Surrogate-model predictions

{"formula": "Sc2O3", "sg": "Ia-3", "case": "As migration by the interstitial mechanism, bixbyite, charge +1", "xc": "estimated r2SCAN", "migration barrier [eV]": 1.47}
{"formula": "LiTaO3", "sg": "R3c", "case": "I migration by the vacancy mechanism, rhombohedral, on O's site, paired with a vacancy of O, charge +1", "xc": "estimated r2SCAN", "migration barrier [eV]": 3.57}